Learned estimates of DFT results for materials that may not exist (not simulated directly)

With ML-r²SCAN+rVV10 with HSE06 band edges, we obtain for 1L WSSe (Se side down) on an Ag (100) electrode (remark: this method failed a lab check) an n-type Schottky barrier height of 0.8 eV. Calculations on Cu₃K₃Sb₂(011̄5) surface (R3̄m, no. 166) with ML-RPBE yield an E_ads(S) from RPBE of -1.0 eV. Calculations on Sn₈Nb₇HfC₄(0001) surface (P6₃/mmc, no. 194) with ML-r2SCAN yield a workfunction of 5.1 eV. With ML-r2SCAN, we obtain for Na₆H₅F (C2/m, no. 12) (remark: without LO-TO splitting) a maximum zone-center phonon frequency (no LO-TO splitting) of 967 cm-1.